Estimates for ideal, clean interfaces

## orthorhombic KCuO2 (110) with an α-Ti3AlC2 (0001) overlayer
ML-predicted r2SCAN+rVV10 results
remark: this method failed a lab check: work of separation
ideal work of separation: 6.45 J m-2

## α-Cr2O3 (10-11) with a β-TeO3 (01-12) overlayer
ML-predicted r2SCAN+rVV10 results
ideal work of separation: 2.44 J m-2

## tetragonal MnO2 (100) with an orthorhombic YSi (010) overlayer
ML-predicted r2SCAN+rVV10 results
remark: this method failed a lab check: work of separation
ideal work of separation: 3.42 J m-2

## I4/mcm Co2B(110) on P-421m AgYTe2(001)
ML-predicted r2SCAN+rVV10 results
remark: this method failed a lab check: work of separation
ideal work of separation: 2.05 J m-2